Source of all values: a machine-learned model estimating the named method's output, not calculations or measurements. Some random noise has been added.

Question: For the nearest-neighbour configuration of one Si atom in place of a host S atom and Ag at a site normally held by Mo in bulk 2H-MoS2 (remark: all defects neutral), what is the defect-pair binding energy in surrogate HSE06? Answer: about 1.37 eV.
In this work, the binding energy (energy released when two neutral defects form a neutral pair) for substitutional N on the O site next to Sb occupying one O site in rutile SnO2 at the surrogate HSE06 level is 1.6 eV.
This section concerns a pair of adjacent defects in MgO (Fm-3m) comprising a vacancy on the O sublattice and a single Cd atom replacing Mg, whose pair dissociation energy (energy needed to split the neutral pair into isolated neutral defects) in surrogate HSE06 is about 2.0 eV.
Within the surrogate HSE06 approximation, the defect-pair binding energy (all species neutral, positive for attraction) for a single Cd atom replacing Zn and the Ru_Zn substitutional defect on neighbouring sites in ZnSe takes the value 1.0 eV.
In surrogate HSE06, the complex binding energy (sum of the two neutral formation energies minus that of the neutral pair) associated with a single Au interstitial immediately neighbouring substitutional Na on the Si site in 4H-SiC is about 3.78 eV.
The short answer is that the surrogate HSE06 pair dissociation energy (energy needed to split the neutral pair into isolated neutral defects) for BN (P63/mmc) with Sb on the N sublattice sitting right next to an empty N lattice site is 2.4 eV.
Next is the nearest-neighbour pair of interstitial Nb and Be on the Ca sublattice in CaF2, where surrogate HSE06 puts the pairing energy (isolated neutral defects minus neutral pair, positive if bound) at 2.12 eV.
For the neutral binding energy (referenced to the two isolated neutral defects, positive if pairing is favoured) of an extra Hf atom between lattice sites adjacent to one Br atom in place of a host N atom in bulk hexagonal BN, surrogate HSE06 yields about 1.9 eV.
For the 1NN complex of interstitial Fe with an extra Fe atom between lattice sites in BN (P63/mmc), the pair stabilization energy (energy saved by combining two neutral defects into a neutral complex) expected from surrogate HSE06 is about 1.8 eV.
For the Ca_Si substitutional defect directly beside an extra Pt atom between lattice sites in SiO2 (P3221) (remark: all defects neutral), the pairwise binding energy expected from surrogate HSE06 is about 7.47 eV.
The surrogate HSE06 prediction for the pair dissociation energy (energy needed to split the neutral pair into isolated neutral defects) of a single As atom replacing Te immediately neighbouring C substituting for Cd in CdTe is 1.6 eV.
